{"formula": "AgPd4Ir3", "sg": "I4/mmm", "xc": "ML-r2SCAN", "formation energy per atom [eV/atom]": 0.1}
{"formula": "MgCu15O16", "sg": "R3m", "xc": "ML-r2SCAN", "formation energy per atom [eV/atom]": -0.9}
{"formula": "Mn3CrO8", "sg": "P-1", "xc": "ML-r2SCAN+U", "formation energy per atom [eV/atom]": -1.8}
{"formula": "In10Al3Mg15As2", "sg": "R3m", "xc": "ML-r2SCAN", "formation energy per atom [eV/atom]": -0.2}
{"formula": "Sn4PdIr2", "sg": "R-3m", "xc": "ML-r2SCAN", "formation energy per atom [eV/atom]": -0.3}
{"formula": "Ga6Ir5Ni", "sg": "I4/mmm", "xc": "ML-r2SCAN", "formation energy per atom [eV/atom]": -0.4}
{"formula": "ScN2Al", "sg": "P4/mmm", "xc": "ML-r2SCAN", "formation energy per atom [eV/atom]": -1.6}
{"formula": "Al2Rb3As3", "sg": "P2_1/m", "xc": "ML-r2SCAN+rVV10", "formation energy per atom [eV/atom]": -0.7}
{"formula": "GaAl3Te21As2", "sg": "P1", "xc": "ML-r2SCAN+D4", "formation energy per atom [eV/atom]": -0.2}
{"formula": "Mn4Pd5Au", "sg": "C2/m", "xc": "ML-r2SCAN", "formation energy per atom [eV/atom]": -0.5}
{"formula": "KCsSbF5", "sg": "Cmcm", "xc": "ML-r2SCAN+rVV10", "formation energy per atom [eV/atom]": -2.9}
{"formula": "AgSb3S6", "sg": "P21/m", "xc": "ML-r2SCAN", "formation energy per atom [eV/atom]": -0.2}
{"formula": "Pd3FeZn3Nb6La4", "sg": "P-62m", "xc": "ML-r2SCAN", "formation energy per atom [eV/atom]": -0.2}
{"formula": "GaZn3Sb3", "sg": "Pnma", "xc": "ML-r2SCAN+rVV10", "formation energy per atom [eV/atom]": 0.0}
{"formula": "VHfSb5O14", "sg": "Pmna", "xc": "ML-r2SCAN+U", "formation energy per atom [eV/atom]": -2.0}
{"formula": "AgSn3Ge2MoS8", "sg": "Fdd2", "xc": "ML-r2SCAN", "formation energy per atom [eV/atom]": -0.4}